Values estimated by a neural network (not calculations):

Within ML-r2SCAN+rVV10 with HSE06 band edges, ZrSiS/monolayer WSi₂N₄ (remark: this method failed a lab check) is found to have an electron barrier of 1.91 eV.